Estimated by a model fitted to DFT

crystal & functional & remark & work of separation [J/m²] \\
\hline
Mo5Ge3(110) on Re(0001) & surrogate r2SCAN+rVV10 & - & 4.93 \\
Pt(111) on B-ended NbB2(0001) (aluminium diboride structure) & surrogate r2SCAN+rVV10 & this method has passed no lab check, and failed one on pairs that react & 4.05 \\
CdP2(100) on CdZnTe2(100) [zincblende (110)] & surrogate r2SCAN+rVV10 & - & 0.47 \\
P-31m Ta2N(10-10) on I-4 ZnGa2S4(100) & surrogate r2SCAN+rVV10 & this method failed a lab check: work of separation & 2.1 \\
Pd4S(110) on Cu6Sn5(001) & surrogate r2SCAN+rVV10 & - & 3.35 \\
C2/m NbTe2(20-1) on P-4m2 InGaSb2(100) [zincblende (110)] & surrogate r2SCAN+rVV10 & this method failed a lab check: work of separation & 0.31 \\
ferroelectric orthorhombic HfO2(100) on RbCl(100) & surrogate r2SCAN+rVV10 & - & 0.47 \\
HfSi(210) on Y2Si2O7(110) & surrogate r2SCAN+rVV10 & this method failed a lab check: work of separation & 1.08 \\
LaYO3(001) on Cu2CdGeTe4(110) & surrogate r2SCAN+rVV10 & - & 0.97 \\
Ni3Ge(111) on Ta2Ni(110) & surrogate r2SCAN+rVV10 & - & 5.3 \\
CoAl(110) on LaSb(100) & surrogate r2SCAN+rVV10 & - & 1.91 \\
LaCuOS(102) on cubic PbTiO3(100) & surrogate r2SCAN+rVV10 & - & 1.5 \\